Surrogate-model predictions

{"formula": "ordered Si0.5Ge0.5", "sg": "F-43m", "case": "interstitial Br diffusion, ordered zinc-blende, triply positive", "xc": "surrogate r2SCAN", "migration barrier [eV]": 1.93}
{"formula": "cubic diamond (C)", "case": "Cr(C)-Mn(i)", "xc": "ML-estimated HSE06", "pair binding energy for Fermi energy at mid-gap (energy cost of separating the pair) [eV]": 2.11}
{"formula": "CaF2", "sg": "Fm-3m", "case": "Mo(Ca)-Sr(Ca)", "xc": "ML-estimated HSE06", "remark": "shallow levels aren't counted", "(0/−) defect level above the top of the valence band [eV]": 8.16}
{"formula": "HfSiO4", "sg": "I41/amd", "case": "P on Hf's site next to W on Hf's site", "xc": "estimated HSE06", "pair binding energy for P(Hf)′′′ + W(Hf)′ ⇌ (P(Hf)-W(Hf))′′′′ (energy cost of separating the pair) [eV]": 0.11}